{"compound": "cubic BrC₂MgNa₃O₆", "space_group": "Fd3̄, cubic", "method": "ML-r²SCAN", "averaged LO-phonon energy ELO [meV]": 46.9}
{"compound": "rhombohedral BiInS₂", "space_group": "R3m, rhombohedral", "method": "ML-r²SCAN", "averaged LO-phonon energy ELO [meV]": 23.4}
{"compound": "Sc₂Se₄Zn spinel", "method": "ML-r²SCAN", "averaged LO-phonon energy ELO [meV]": 33.0}
{"compound": "hexagonal Be₃CaO₄", "space_group": "P6̄2c, hexagonal", "method": "ML-r²SCAN", "averaged LO-phonon energy ELO [meV]": 79.8}